Predictions of a model fitted to DFT for known or invented materials

With ML-DFT-r2SCAN, we obtain for Br dissolved in Al at 650 K a segregation free energy at grain boundaries (ΔF_seg) of -1.6 eV.
With ML-DFT-r2SCAN, we obtain for Ba₂Nb₂O₇ [C2/m] a me* of 1.0 mₑ.
With an ML model of a dielectric-dependent hybrid+SOC, we obtain for β-Al1.25In0.25Ga0.5O3/β-Al0.75In0.25ScO3 on β-Al1.25In0.5Ga0.25O3(−201) (remark: this method failed a lab check) a conduction band offset Ec(β-Al₀.₇₅In₀.₂₅ScO₃) − Ec(β-Al₁.₂₅In₀.₂₅Ga₀.₅O₃) of 0.6 eV.
With ML-DFT-PBEsol, we obtain for the (132) surface of VFeIrPt [Pmmm] a work function Φ of 5.0 eV.
With ML-DFT-r2SCAN, we obtain for an amorphous SiO₂/HfO₂ gate stack with 75% Li–25% Ac oxide dipole layer (remark: a learned potential made the glass; this method failed a lab check; the HfO2 is largely crystalline) a threshold voltage shift of -0.84 V.
Calculations on Hf5Cu2Al [Pbam] with ML-DFT-r2SCAN yield an intrinsic resistivity at 300 K of 102 micro-ohm cm.
Calculations on the (01-12) surface of La3Ti4O8 [R-3m] with ML-DFT-r2SCAN yield a surface energy γ of 1.1 J/m^2.
With ML-DFT-r2SCAN, we obtain for YZr3Fe8B8Os4 [P-3m1] an estimated energy band gap of 0.0 eV.
Calculations on non-crystalline germanium zinc gallium tungsten oxide (Zn/(Ge+Zn+Ga+W) = 0.24, Ga/(Ge+Zn+Ga+W) = 0.18, W/(Ge+Zn+Ga+W) = 0.16) with ML-DFT-r2SCAN (remark: a learned potential made the glass) yield an ε(0) of 9.
Calculations on interstitial Fe in ordered Mg₀.₂₅Cd₀.₇₅Te [P-43m] with an ML model of the study of a defect (r2SCAN+rVV10, against HSE06's band edges) (remark: further charges may be stable) yield a formation energy of the defect with the Fermi level at mid-gap, under growth conditions that favour it of 2.0 eV.
With ML-r2SCAN+D3, we obtain for non-crystalline Se-Ge-Te (27 at.% Ge and 26 at.% Te, balance Se) (remark: a learned potential made the glass) an E_form of -0.1 eV/atom.
With an ML model of the study of a defect (r2SCAN, against HSE06's band edges, with one trapped carrier's self-interaction removed), we obtain for a Ga atom occupying a C lattice site in ZnSiCO [R3m] (remark: further charges may be stable) a formation energy of the defect with the Fermi level at mid-gap, under growth conditions that favour it of 5.5 eV.
With ML-DFT-r2SCAN, we obtain for a dilute Ga impurity in zirconium (Zr) [P6/mmm] an E_sol relative to the pure solute element of -0.8 eV.
With ML-DFT-r2SCAN, we obtain for LuB2 on Si(111) an interface energy of 1.1 J/m^2.
With ML-r2SCAN+rVV10, we obtain for a Nd₅Ni₂Bi(001) slab [I4/mcm] a work function Φ of 3.6 eV.
Calculations on C₂H₈N₄O₆Zn [P-1] with ML-r2SCAN+rVV10 yield a bulk modulus K of 24 GPa.
Calculations on Cu2SnS2 [Pm] with ML-r2SCAN+rVV10 yield a me* of 0.4 mₑ.
With ML-RPBE, we obtain for a V₇Te₆(110) slab [P-1] a RPBE Ead(OH) of -0.4 eV.
Calculations on non-crystalline Se-As-S (13 at.% As and 4 at.% S, balance Se) with an ML model of a learned potential yield a ρ of 4.0 g/cm3.
Calculations on non-crystalline silicon boron titanium oxide (B/(Si+B+Ti) = 0.44, Ti/(Si+B+Ti) = 0.08) with ML-r2SCAN+rVV10 (remark: a learned potential made the glass) yield a ρ of 2.1 g/cm3.
Calculations on FeGa2GdO6 [C2/c] with ML-G0W0 with spin-orbit coupling yield an estimated energy band gap of 3.9 eV.
With ML-r2SCAN with HSE06 band edges, we obtain for the gadolinium/SiGe (001) metal-semiconductor junction (remark: this method failed a lab check; 4f levels left out) an n-type Schottky barrier of 0.3 eV.
Calculations on the In₀.₃₁₂₅Ga₀.₆₈₇₅As₀.₇₅P₀.₂₅/In₀.₆₂₅Al₀.₃₁₂₅Ga₀.₀₆₂₅As heterojunction (substrate: GaAs(001)) with ML-HSE06+SOC (remark: this method failed a lab check) yield a valence band offset Ev(In₀.₃₁₂₅Ga₀.₆₈₇₅As₀.₇₅P₀.₂₅) − Ev(In₀.₆₂₅Al₀.₃₁₂₅Ga₀.₀₆₂₅As) of -0.1 eV.
Calculations on the β-Al₀.₇₅In₀.₅Ga₀.₇₅O₃/β-Al₁.₂₅In₀.₂₅Ga₀.₅O₃ heterojunction (substrate: β-In₀.₂₅Ga₁.₇₅O₃(010)) with an ML model of a dielectric-dependent hybrid+SOC (remark: this method failed a lab check) yield a valence band offset Ev(β-Al₀.₇₅In₀.₅Ga₀.₇₅O₃) − Ev(β-Al₁.₂₅In₀.₂₅Ga₀.₅O₃) of 0.1 eV.
With ML-r2SCAN+rVV10, we obtain for Cs₂MgSnTe₄ [I-42m] (temperature: 300) an average lattice thermal conductivity κL at 300 K without isotope scattering (Boltzmann transport equation, r2SCAN) of 1.1 W/m-K.
With ML-r2SCAN+rVV10, we obtain for cubic LaPd₃ (100) on top of body-centered tetragonal indium (110), coincidence cell 4 (remark: this method failed a lab check) a work per unit area to separate the interface into two free surfaces of 2.8 J/m^2.
Calculations on Fm-3m ThGe(100) on Pnma Sb2Se3(100) with ML-r2SCAN+rVV10 (remark: this method failed a lab check) yield a work per unit area to separate the interface into two free surfaces of 0.9 J/m^2.
With ML-DFT-r2SCAN, we obtain for the (10-110) surface of KSn4As3 [R-3m] a surface energy γ of 0.4 J/m^2.
Calculations on V₄Co₁₇Si₁₅P₂ [P2₁/m] with ML-DFT-r2SCAN (remark: without LO-TO splitting) yield a top zone-centre optical mode of 526 1/cm.
Calculations on the (101) surface of VZn2In [P4/mmm] with ML-DFT-r2SCAN yield a work function Φ of 4.2 eV.
Calculations on an Ir₂ZnIn₂(01-12) slab [P-3m1] with ML-DFT-r2SCAN yield a work function Φ of 4.5 eV.
Calculations on Y₃Rh₂IrSb₃ [P-62m] with ML-DFT-r2SCAN yield a bulk modulus K of 122 GPa.